In place of calculations or measurements, all entries below give a machine-learned model's estimate of what the named method would yield. Some random noise has been added.

Entry for LiNbO3 (11-20) coated with Rh (001), with a sheet density of 8.6e14 magnesium atoms per cm² at the boundary (remark: this method failed a lab check: a work of adhesion's change between two substrates): ML-estimated r²SCAN+rVV10 work of adhesion (energy per area to part the interface into relaxed surfaces, leaving the impurity where the energy is lower) = 1.9 J/m².
For phosphorus incorporated on the oxygen sublattice adjacent to rhenium incorporated on the aluminum sublattice in rhombohedral AlLaO3 (R-3c, rhombohedral), we find the ML-estimated DFT-HSE06 binding energy (> 0 is attractive) for neutral defects to be about 1.7 eV.
For the relaxed separation work for the Rh (001)/ThO2 (111) stack with an amount of boron equivalent to 1/2 ML between the layers (remark: this method failed a lab check: a work of adhesion's change between two substrates), the ML-estimated r²SCAN+rVV10 value is 1.7 J/m².
We report the ML-estimated DFT-HSE06 E_bind (> 0 is attractive) for neutral defects for the vacancy-La pair (V_O–La_Ge) in tetragonal GeO2 as about 4.1 eV.
With exchange and correlation described by ML-estimated DFT-HSE06, the binding energy (neutral defects, energy cost of separating the pair) for a complex of molybdenum substituting for hafnium and rhenium substituting for hafnium in o-hafnium oxide (Pca21) is 0.71 eV.
Density functional theory with ML-estimated DFT-r2SCAN puts the segregation energy for interstitial sulfur located at the Si (110)/Ti3Ir boundary (remark: an idealized interface) at about -2.5 eV.
Within the ML-estimated DFT-r2SCAN approximation, the minimum segregation energy (interface minus semiconductor interior, at the most favourable site) for aluminum at an interstitial site at the SiGe (001) face beneath a layer of Dy2O3 (remark: an idealized interface; a learned potential made the glass) takes the value -5.26 eV.
The ML-estimated DFT-HSE06 pairing energy (energy cost of separating the pair) for neutral defects for an Y–W defect pair (Y_{Zn}–W_{i}) in cubic ZnSe is 0.6 eV.
Evaluating the segregation energy (energy change on moving the dopant from inside the semiconductor to its most stable interface site) for one tantalum atom in an interstitial position at the interface that Si (111) forms with TiCu2Al (relaxed from COD 1541231) (remark: an idealized interface) with ML-estimated DFT-r2SCAN gives about -3.1 eV.
